Crystal & Symmetry & Method & Remark & Result \\
\hline
orthorhombic cesium metaphosphate & #20 & ML-r2SCAN meta-GGA & - & compression modulus 22 GPa \\
GePt4P2 & P42/mnm & ML-r2SCAN meta-GGA & - & ΔE$_{f}$ -0.3 eV atom⁻¹ \\
amorphous Co70Zr17Fe13 & - & ML-r2SCAN meta-GGA & a learned potential made the glass & ρ 8.2 g/cc \\
3C-SiC(110)/Hf$_{2}$Ga$_{3}$ interface & - & ML-r2SCAN meta-GGA & - & interface energy E$_{int}$ 2.1 J/m² \\